ML-r2SCAN+U gives NiSc₂O₄ (Pnma) a ferromagnetic stabilization energy relative to the lowest competing magnetic order of -5 meV per magnetic atom. ML-r2SCAN meta-GGA predicts that DyYAl4Pt4 (Cmc21) (remark: probably metallic, and in good metals electrons carry most of the heat) has a lower limit of lattice thermal conductivity of 0.718 W/m-K. ML-r2SCAN meta-GGA predicts that ErAlSe₃ (Pnma) has a hole eff. mass (c direction) of 1.71 m0. ML-r2SCAN meta-GGA gives Ti₅Nb₃Al₃Ni₅ (P3m1) an atomization energy per atom of 5.24 eV per atom.